Cu (110)/monolayer PbI2
functional: ML-r2SCAN+rVV10 with HSE06 band edges
remark: this method failed a lab check
electron barrier: -0.22 eV

HfN (100)/monolayer ZrS2
functional: ML-r2SCAN+rVV10 with HSE06 band edges
remark: this method failed a lab check
electron barrier: 0.32 eV

HfTe2/monolayer PtS2
functional: ML-r2SCAN+rVV10 with HSE06 band edges
remark: this method failed a lab check
electron barrier: 0.68 eV

monolayer PtSe2 on Au(100)
functional: ML-r2SCAN+rVV10 with HSE06 band edges
remark: this method failed a lab check
electron barrier: 0.86 eV

V (110)/monolayer MoS2
functional: ML-r2SCAN+rVV10 with HSE06 band edges
remark: this method failed a lab check
electron barrier: 0.90 eV

ZrSiS/monolayer WSe2
functional: ML-r2SCAN+rVV10 with HSE06 band edges
remark: this method failed a lab check
electron barrier: 1.35 eV

Mo (111)/monolayer Bi2Se3
functional: ML-r2SCAN+rVV10 with HSE06 band edges
remark: this method failed a lab check
electron barrier: -0.56 eV

Hf (10-10)/monolayer MoSe2
functional: ML-r2SCAN+rVV10 with HSE06 band edges
remark: this method failed a lab check
electron barrier: 0.87 eV